Machine-learning estimates, not calculations

[ML-predicted HSE06] BN (space group F-43m), Y occupying one B site paired with a single Co interstitial at nearest-neighbour distance: binding energy (attraction positive) for Y_B(0) + Co_i(-1) → Y_B–Co_i(-1) = 1.17 eV
[estimated HSE06] baddeleyite-type HfO2, Ca_Hf-K_i complex (remark: shallow levels aren't counted): CBM-referenced depth of ε(+1/-1) = 4.68 eV